ML estimates for possibly hypothetical materials.

ML-DFT (r2SCAN) run on Ti4Co6Ge5Rh5 (Amm2) finished: ωp,min = 1.28 eV